Estimates from a network trained on simulations for known or invented materials (not first-principles results).

Y8Te3As2S2O in P2/m / ML-r²SCAN+rVV10 / estimated E_gap 0.00 eV
MgF2 (magnesium difluoride) in Imma / ML-r²SCAN / formation energy per atom -3.70 eV/atom
Ti4Bi2AgRbO12 in Amm2 / ML-HSE06 / estimated E_gap 3.60 eV
Cd2Al6MgSe4S8 in P65 / ML-r²SCAN+rVV10 / modulus of elasticity in shear 21.1 GPa
glassy Ba33Zr13.5O40.7N12.8 / ML-r²SCAN (remark: a learned potential made the glass) / static relative permittivity εr 18.4
Ga4SiO8 in C2/m, interstitial As / an ML model of the study of a defect (r²SCAN, against HSE06's band edges) (remark: further charges may be stable) / defect formation energy for a midgap Fermi level, minimized over the allowed atomic chemical potentials 2.40 eV
Pnma SrSnO3(010) on P42/nmc ZrO2(001) / ML-r²SCAN+rVV10 with HSE06 band edges / valence-band edge of SrSnO3 above that of ZrO2 0.84 eV
H solute in Ta at 800 K / ML-r²SCAN / intergranular segregation free energy -0.59 eV